# ML estimates for materials that may not exist (not calculations)

β-Al0.5In0.5GaO3/β-In0.25Ga1.75O3 on β-AlIn0.25Ga0.75O3(−201)
functional: an ML model of a dielectric-dependent hybrid + SOC
remark: this method failed a lab check
CBO (β-In0.25Ga1.75O3 − β-Al0.5In0.5GaO3): -0.13 eV

CaYCuTeSe2 in Cmcm, Mg on Cu's site
functional: ML-r2SCAN+rVV10 with HSE06 band edges
remark: further charges may be stable
(+/0) donor level above the valence band: 1.39 eV

Fm-3m YP(100) on Fd-3m MgAl2O4(110)
functional: ML-r2SCAN+rVV10
remark: this method failed a lab check
W_sep: 1.13 J m-2

Y6C2NS3 in C2/m
functional: ML-r²SCAN
ħω_p: 3.35 eV

KBeScSe3 (potassium beryllium scandium selenide) in Cmcm
functional: ML-r2SCAN and PBEsol
static k value: 13.6

ZrRu/β-Ga2O3(100) stack
functional: ML-r²SCAN
interface energy: -2.05 J m-2

TiN(001) on MoB2(01−12) (rhombohedral MoB2 structure)
functional: ML-r2SCAN+rVV10
remark: this method failed a lab check
W_sep: 2.34 J m-2

amorphous Al0.7Ga0.3O1.09N0.27 on GaSb
functional: ML-r2SCAN with hybrid band edges
remark: a learned potential made the glass; this method failed a lab check
conduction-band offset ΔEc (Al0.7Ga0.3O1.09N0.27 minus GaSb): 1.23 eV